Output of a DFT surrogate for materials that may not exist (not simulated directly):

Ca2PdO4(010) surface in No. 55, from the bulk band edges / ML-HSE06 / VBM depth below vacuum: 5.43 eV
NaLiThS3(001) surface in No. 11, from the bulk band edges / ML-r²SCAN / VBM depth below vacuum: 4.86 eV
KGdO2(100) surface in No. 141, from the bulk band edges / ML-r²SCAN / VBM depth below vacuum: 3.96 eV
Sn3CuNi2O9 in P-3m1, (01-14) surface, from the bulk band edges / ML-r2SCAN+U / VBM depth below vacuum: 6.19 eV
Ga4Sb3P(100) surface in No. 215, from the bulk band edges / ML-r2SCAN+rVV10 / VBM depth below vacuum: 4.64 eV
Li2Fe2O3(20-1) surface in No. 5, from the bulk band edges / ML-r2SCAN+U / VBM depth below vacuum: 3.19 eV
LiCoS2(0001) surface in No. 164, from the bulk band edges / ML-HSE06 / VBM depth below vacuum: 3.57 eV
NaCeSiS4(001) surface in No. 11, from the bulk band edges / ML-HSE06 / VBM depth below vacuum: 4.91 eV
Hf2(SnN2)N2(0001) surface in No. 164, from the bulk band edges / ML-HSE06 / VBM depth below vacuum: 6.59 eV
Mg3B6Se4S8(211) surface in No. 82, from the bulk band edges / ML-r2SCAN+rVV10 / VBM depth below vacuum: 6.32 eV
Li3CuTe2(114) surface in No. 115, from the bulk band edges / ML-r2SCAN+rVV10 / VBM depth below vacuum: 4.29 eV
BaSi2O2N2(101) surface in No. 60, from the bulk band edges / ML-r²SCAN / VBM depth below vacuum: 4.78 eV